Machine-learning estimates for materials that may not exist (not simulated directly):

Compound; Symmetry; Theory; Estimated bandgap energy [eV]
trigonal Hf30In2Hg21N20; No. 164; ML-r²SCAN; 0.00
orthorhombic Cs4Li2ZnNiAs4; No. 23; ML-r2SCAN+rVV10; 0.15
triclinic C22H26N4O2S2; No. 2; ML-r2SCAN+rVV10; 2.76
orthorhombic KSrSb; No. 18; ML-r2SCAN+rVV10; 1.56
MgBi2; P-3m1; ML-r2SCAN+rVV10; 0.00
trigonal AgGe4O2; No. 152; ML-r²SCAN; 0.00
In2Bi2S3O3; Cc; ML-r²SCAN; 1.91
orthorhombic Ga(HTeO3)(TeO3)·2H2O; No. 19; ML-r2SCAN+rVV10; 4.39
La6SnS4; P-6; ML-r2SCAN+rVV10; 0.00
cubic BaMo2O7; No. 205; ML-r²SCAN; 4.27
orthorhombic Cs2HgCl4; No. 62; ML-r²SCAN; 3.45
Ca3La3Sc9ZnO2; I4mm; ML-r²SCAN; 0.00